Surrogate-model predictions

Within surrogate r²SCAN+rVV10, MgTiO$_3$(0001) with a Ta$_5$N$_6$(0001) overlayer (remark: this method failed a lab check: work of separation) is found to have a work of separation per unit area of 4.2 J m⁻².
Within surrogate r²SCAN+rVV10, R-3m RbHoSe2(10-14) on Fm-3m SnF3(110) is found to have a work of separation per unit area of 0.5 J m⁻².
a W(110) coating on KCl(001) was studied in surrogate r²SCAN+rVV10 (remark: this method failed a lab check: a work of adhesion's change between two substrates), where its interface separation energy equals 0.4 J m⁻².
Pm-3n V3Sb(110) on P-31m Li2ZrF6(10-10) was studied in surrogate r²SCAN+rVV10 (remark: this method failed a lab check: work of separation), where its work of separation per unit area equals 0.9 J m⁻².
Within surrogate r²SCAN+rVV10, a Ba(110) coating on β-gallia-structured Ga$_2$O$_3$(010) (remark: this method failed a lab check: a work of adhesion's change between two substrates) is found to have an interface separation energy of 2.8 J m⁻².
Within surrogate r²SCAN+rVV10, HfIr$_3$(100) with an AuZn(110) overlayer is found to have a work of separation per unit area of 3.9 J m⁻².
Within surrogate r²SCAN+rVV10, Pt$_2$Si(101) with a ThP(100) overlayer is found to have a work of separation per unit area of 2.3 J m⁻².
Within surrogate r²SCAN+rVV10, a Ca(111) coating on V-terminated SrVO$_3$(001) (remark: this method has passed no lab check, and failed one on pairs that react) is found to have an interface separation energy of 2.7 J m⁻².
P213 PtAl(110) on Pna21 MgGeN2(100) was studied in surrogate r²SCAN+rVV10 (remark: this method failed a lab check: work of separation), where its work of separation per unit area equals 2.3 J m⁻².
Within surrogate r²SCAN+rVV10, a Pt(001) coating on BeAl$_2$O$_4$(101) (remark: this method failed a lab check: a work of adhesion's change between two substrates) is found to have an interface separation energy of 1.7 J m⁻².
Within surrogate r²SCAN+rVV10, P63/mmc Ti3AlC2(0001) on R-3m Ba2NF(0001) (remark: this method failed a lab check: work of separation) is found to have a work of separation per unit area of 1.5 J m⁻².
I4/mcm CuAl2(211) on P-421c Pd4Se(001) was studied in surrogate r²SCAN+rVV10, where its work of separation per unit area equals 4.2 J m⁻².